Approximate values from a learned model for materials that may not exist (not calculations):

With ML-r²SCAN+rVV10 with HSE06 band edges, we obtain for the cubic hafnium oxide (111)/magnesium antimonate (001) interface, coincidence cell 2 a valence offset (film less substrate) of 0.09 eV.

With ML-PBEsol, we obtain for AlB2-type DyGa₂ a resistivity at 300 K of 26.6 μΩ cm.